Learned estimates of DFT results for real and hypothetical materials (not simulated directly)

Calculations on Na2Pb(BO3)2 in R-3 with ML-r2SCAN0 (remark: without LO-TO splitting) yield a maximum zone-center phonon frequency (no LO-TO splitting) of 1298 cm^-1.

With ML-r2SCAN meta-GGA, we obtain for Ac2O2S in P-3m1 (remark: without LO-TO splitting) a maximum zone-center phonon frequency (no LO-TO splitting) of 385 cm^-1.

With ML-r2SCAN+rVV10, we obtain for K$_5$Rb$_2$V$_2$Ag$_5$As$_6$ in P2$_1$ (remark: without LO-TO splitting) a maximum zone-center phonon frequency (no LO-TO splitting) of 306 cm^-1.

With ML-r2SCAN meta-GGA, we obtain for YNi$_2$Sn in Fm-3m (remark: without LO-TO splitting) a maximum zone-center phonon frequency (no LO-TO splitting) of 195 cm^-1.

With ML-r2SCANh, we obtain for Sr$_2$CrInSn$_3$O$_{11}$ in C2/m (remark: without LO-TO splitting) a maximum zone-center phonon frequency (no LO-TO splitting) of 699 cm^-1.

With ML-r2SCAN meta-GGA, we obtain for VTaO5 in C2/c (remark: without LO-TO splitting) a maximum zone-center phonon frequency (no LO-TO splitting) of 1032 cm^-1.

With ML-r2SCAN meta-GGA, we obtain for NaInTe$_2$ in R-3 (remark: without LO-TO splitting) a maximum zone-center phonon frequency (no LO-TO splitting) of 185 cm^-1.

Calculations on Y2Mg2RhAu4 in Cmmm with ML-r2SCAN meta-GGA (remark: without LO-TO splitting) yield a maximum zone-center phonon frequency (no LO-TO splitting) of 243 cm^-1.

With ML-r2SCAN meta-GGA, we obtain for AgCoSnS4 in Imma (remark: without LO-TO splitting) a maximum zone-center phonon frequency (no LO-TO splitting) of 387 cm^-1.

Calculations on ScZnGa$_2$Ni$_4$ in P4mm with ML-r2SCAN meta-GGA (remark: without LO-TO splitting) yield a maximum zone-center phonon frequency (no LO-TO splitting) of 272 cm^-1.

With ML-r2SCAN meta-GGA, we obtain for La9Ti5VO22 in I4/mmm (remark: without LO-TO splitting) a maximum zone-center phonon frequency (no LO-TO splitting) of 697 cm^-1.

With ML-r2SCAN+rVV10, we obtain for Rb$_3$LaP$_2$S$_8$ in P2$_1$ (remark: without LO-TO splitting) a maximum zone-center phonon frequency (no LO-TO splitting) of 608 cm^-1.